Values estimated by a neural network for real and hypothetical materials (not simulated directly)

compound; functional; valence offset (film less substrate) [eV]
K₂PdCl₄(100) on top of CuPN₂(100); ML-r²SCAN+rVV10 with HSE06 band edges; -0.9
R-3m SrNiF6(11-20) on P4/nmm LaCuOSe(102); ML-r²SCAN+rVV10 with HSE06 band edges; -3.0
P2/c ScNbO4(110) on Pm-3m KMnF3(110); ML-r²SCAN+rVV10 with HSE06 band edges; -1.2
SiGe(110) on top of YNiSb(110); ML-r²SCAN+rVV10 with HSE06 band edges; 0.1
BaSrTi₂O₆(100) [perovskite (110)] on top of LaCuOSe(100); ML-r²SCAN+rVV10 with HSE06 band edges; -2.5
TeO₂(110) on top of Mg₃Sb₂(0001); ML-r²SCAN+rVV10 with HSE06 band edges; -2.8
CaGeN₂(100) on top of KAgO(110); ML-r²SCAN+rVV10 with HSE06 band edges; 1.2
Fm-3m SrO(100) on R-3m UO2F2(0001); ML-r²SCAN+rVV10 with HSE06 band edges; 2.6
ZrSe₂(0001) on top of LaP(100); ML-r²SCAN+rVV10 with HSE06 band edges; -0.6
SiC(110) (F-43m) on top of Ta₃N₅(001); ML-r²SCAN+rVV10 with HSE06 band edges; 0.5
KAgO(101) on top of tetragonal BaTiO₃(110); ML-r²SCAN+rVV10 with HSE06 band edges; 1.3
P63mc InN(11-20) on R-3m Bi2Se3(0001); ML-r²SCAN+rVV10 with HSE06 band edges; 0.1